Predictions of a model fitted to DFT for materials that may not exist (not simulated directly).

| formula | symmetry | system | method | result |
|---|---|---|---|---|
| Tl4Ge2Te5Se | P-1 | - | ML-r2SCAN+rVV10 | direction-averaged phonon thermal conductivity of the isotopically pure crystal at 300 K from the Boltzmann transport equation with r2SCAN 0.266 W/m-K |
| AlLi2O4 (aluminum lithium oxide) | C2/c | at a temperature of 300 K | ML-r2SCAN meta-GGA | κ_lat without phonon-isotope scattering 10.1 W/m-K |
| Ba8SbPt3S4 | R3c | temperature: 300 | ML-r2SCAN+rVV10 | direction-averaged phonon thermal conductivity of the isotopically pure crystal at 300 K from the Boltzmann transport equation with r2SCAN 0.92 W/m-K |
| MgInAsTe | Pmn21 | at a temperature of 300 K | ML-r2SCAN meta-GGA | κ_lat without phonon-isotope scattering 9.3 W/m-K |
| KNbSe3 (potassium niobium selenide) | P21/c | temperature: 300 | ML-r2SCAN+rVV10 | direction-averaged phonon thermal conductivity of the isotopically pure crystal at 300 K from the Boltzmann transport equation with r2SCAN 0.64 W/m-K |
| Al3C2N | R-3m | at a temperature of 300 K | ML-r2SCAN meta-GGA | κ_lat without phonon-isotope scattering 35 W/m-K |
| LaVO4 (lanthanum vanadate) | P-3m1 | at a temperature of 300 K | ML-r2SCAN meta-GGA | κ_lat without phonon-isotope scattering 3.23 W/m-K |
| Sr3PAs3 | P21 | at 300 K | ML-r2SCAN meta-GGA | κ_lat without phonon-isotope scattering 1.74 W/m-K |